Estimates, from a fitted model

# ML-estimated band-gap energy [electronvolts]; ML-estimated bulk modulus B [gigapascals]; ML-estimated formation enthalpy [eV/atom]; ML-estimated volume per atom [Å³]
PtHo2RbS7, 1.70 40.4 -1.4 23.8
NaSc1.1Sb0.9O4, 4.42 120 -2.7 11.98
CrAl2S6, 1.87 44.0 -1.0 19.60
Bi7Sn3AlCa2Se17, 0.73 40.2 -0.63 27.5
Gd3CeS6, 1.47 79 -2.3 23.1
TaHfN3, 1.70 260 -1.5 11.25
Zn3Tl2Te4, 1.39 27.3 -0.45 29.3
Dy2SiO5, 6.35 112 -3.7 13.15
K2As2Se6, 1.78 15.3 -0.54 29.3
Bi3BSO9, 3.31 62 -1.6 13.62
CdNdAsO, 1.71 83 -1.9 20.0
BaLa2Te2.1Ti0.9O10, 3.49 71 -2.7 15.68
Cu1.94Tl0.06GeSe3, 0.98 55 -0.29 21.9
CdMg2Se3, 3.17 51 -1.2 26.5
TbPS, 1.33 96 -1.8 19.81
CdLiF3, 6.75 69 -2.7 11.72
K0.6Rb2.4LaCl6, 6.44 16.0 -2.4 35.3
Sn0.35Te0.49Pb0.51Se0.65, 0.28 37.2 -0.41 30.0
NaLi0.8Cs0.2S, 3.78 31.2 -1.4 20.6
Li1.92K0.08PtO3, 2.19 108 -1.5 9.60
Rb4Pr3Y3Si2H30, 3.04 31.9 -0.44 12.98
Ge2Sb2Te4Se0.9S0.1, 0.61 39.4 -0.20 28.6
Pb0.85Sr0.15Se, 0.61 51 -0.73 29.0
Sn3La2SrO10, 4.18 170 -2.8 13.62
V2Cl0.5N0.5As3O12, 2.52 46.8 -1.7 13.69
NiO0.97F0.03, 3.86 190 -1.3 9.15
AgAsPbSe3, 1.28 32.8 -0.25 25.3
Ga1.8Cu0.2Se2.1, 1.74 46.7 -0.75 23.8
Ni0.04Ru0.96S1.92, 1.29 188 -0.68 14.65
SnEuN2, 1.16 127 -0.70 14.97
GdH2N0.96Br0.04O5, 4.75 57 -1.6 10.28
NaCa4Ce3N9 (space group Ama2), 1.80 98 -1.2 15.50